Ag(111) on Pt2Si(101) (ThH2 structure) by ML-r²SCAN+rVV10 (remark: this method failed a lab check) => work of adhesion Wad (at most 2γ_metal) 2.27 J/m2
AlCrO4Zn (space group #74) by ML-r²SCAN+U => phonon free energy Fph(200 K) 73.7 meV/atom
BBe2S2Se (space group #6), at T = 300 K by ML-r²SCAN+rVV10 => frequency at 90% cumulative lattice thermal conductivity 194 1/cm
TaNi2Pt (space group P4/mmm) by ML-r²SCAN => speed of longitudinal sound waves 4.96 km s⁻¹